Machine-learning estimates for real and hypothetical materials (not first-principles results).

- cubic LiBr (100)/cubic BaZrO3 (100) heterostructure: ML-r2SCAN+rVV10 with HSE06 band edges valence-band offset (LiBr minus BaZrO3) 0.7 eV
- O51S (R3): ML-HSE E_form 0.1 eV/atom
- tetragonal Pd4S (001) grown on loellingite FeAs2 (101): ML-r2SCAN+rVV10 (remark: this method failed a lab check) work per unit area to separate the interface into two free surfaces 3.2 J/m²
- amorphous Al47Ti28P25 oxide: ML-r²SCAN (remark: a learned potential made the glass) static relative permittivity ε_r 9